Learned estimates of DFT results for known or invented materials:

Compound, Space group, Theory, Result
PdMnY2Si2, P-4m2, ML-r²SCAN, plasma frequency 2.09 eV
Np5S4Se, Immm, ML-r²SCAN+rVV10, plasma frequency 3.25 eV
PtNi, Pmma, ML-r²SCAN, plasma frequency 5.47 eV
In2Ge4Sn, Cmmm, ML-r²SCAN, plasma frequency 4.99 eV
Ni7Mg2Ca3, R-3m, ML-r²SCAN, plasma frequency 3.00 eV
Sc8CoGd7O16, R-3m, ML-r²SCAN, plasma frequency 1.29 eV
Zr3Li, Pnma, ML-r²SCAN, plasma frequency 2.00 eV
AgNi11In15Al6Ca3, I-4, ML-r²SCAN, plasma frequency 3.08 eV
ZnPt2ScEu, I-4m2, ML-r²SCAN, plasma frequency 3.14 eV
Pt18Ag4In20Y3La6, R-3m, ML-r²SCAN, plasma frequency 3.22 eV
PdRhZr4As2, Pm, ML-r²SCAN, plasma frequency 2.75 eV
In5SrY3, P-62m, ML-r²SCAN, plasma frequency 2.75 eV
Si2Mn2Pt2Sb3, Imma, ML-r²SCAN, plasma frequency 2.46 eV
Y3Mg3Ir2Ga, P-62m, ML-r²SCAN, plasma frequency 3.43 eV
Ga10In2Zn3Al9, Immm, ML-r²SCAN, plasma frequency 6.87 eV
LiPd2Ti2, P4/mbm, ML-r²SCAN, plasma frequency 2.88 eV
LaNi12Bi3, P4/mmm, ML-r²SCAN, plasma frequency 2.54 eV
Al3NbZr4, P4/mmm, ML-r²SCAN, plasma frequency 3.17 eV
BaAgGePt, R3m, ML-r²SCAN, plasma frequency 4.65 eV
AuInZr2, P4mm, ML-r²SCAN, plasma frequency 4.31 eV
Zr4SnSiC2, P-6m2, ML-r²SCAN, plasma frequency 4.23 eV
RuNb2Hf3, Cmmm, ML-r²SCAN, plasma frequency 4.83 eV
Sn2GaCoMn4, P-6m2, ML-r²SCAN, plasma frequency 3.17 eV
PdFe5Mn2Li, Pm, ML-r²SCAN, plasma frequency 3.56 eV
BiAgNiO4, Imma, ML-r²SCAN+U, plasma frequency 0.45 eV
Co5Ta2Rh, I4/mmm, ML-r²SCAN, plasma frequency 3.23 eV
ZnFeMnN, R3m, ML-r²SCAN, plasma frequency 2.58 eV
Zn2Cu12Pd5Au5, Fdd2, ML-r²SCAN, plasma frequency 5.63 eV
Ta8B2WC6, Immm, ML-r²SCAN, Drude plasma frequency calculated with r2SCAN 4.80 eV
ZrPdMg14, Pm, ML-r²SCAN, plasma frequency 3.76 eV
GaAgSr3, Cmcm, ML-r²SCAN+rVV10, plasma frequency 2.91 eV
NiGaSc8Li5Na2, R-3m, ML-r²SCAN, plasma frequency 1.94 eV